Estimated by a model fitted to DFT

- β-Si3N4 in P63/m, C on N's site next to Sr on Si's site: surrogate HSE06 binding energy of the pair in charge state +3 2.13 eV
- sinoite (Si2N2O), chlorine substituting for nitrogen next to a sulfur atom occupying an oxygen site: ML-HSE06 binding energy (attraction positive) for Cl_N(-2) + S_O(0) → Cl_N–S_O(-2) 0.57 eV
- wurtzite GaN, Fe on Ga's site next to interstitial Co: ML-HSE06 fixed-charge binding energy for Fe_Ga(0) + Co_i(+1) → Fe_Ga–Co_i(+1) 0.48 eV
- β-Ga2O3, substitutional N on the O site next to Ag substituting for Ga: surrogate HSE06 binding energy (positive if they attract) (between neutral defects) 1.55 eV
- alpha-Al2O3 in R-3c, Mg_Al-Na_i pair: surrogate HSE06 (remark: shallow levels aren't counted) 0/-2 charge-state transition energy above the VBM 8.02 eV
- ZnSe, interstitial Cr with charge +1, zinc-blende: estimated r2SCAN migration barrier 0.5 eV
- zinc-blende AlAs, 1NN complex of substitutional Mo on the Al site with a single S atom replacing As: surrogate HSE06 association energy for Mo_Al(0) + S_As(+1) → Mo_Al–S_As(+1) 0.43 eV
- 4H-SiC, N atom at an interstitial site beside B in place of one C atom: surrogate HSE06 (remark: shallow levels aren't counted) position of the +1/0 level above the VBM 1.32 eV
- ZnTe in F-43m, 0 state of Te-site C with an adjacent Te vacancy, zinc-blende: surrogate r2SCAN migration barrier 1.82 eV
- InGaAs2 in P-4m2, W(i)^+1, ordered zinc-blende: ML-estimated r2SCAN long-range migration barrier 0.77 eV
- HfZrO4 in Pc, C on Zr's site next to interstitial Li, an ordered alloy: ML-estimated HSE06 pair binding energy for a Fermi level at the host's own trapped hole's level 0.67 eV
- rock-salt MgO, Re on the Mg sublattice with Sc substituting for Mg as its nearest neighbour: ML-predicted HSE06 binding energy associated with Re_Mg(-1) + Sc_Mg(0) + e⁻ → Re_Mg–Sc_Mg(-2) 0.84 eV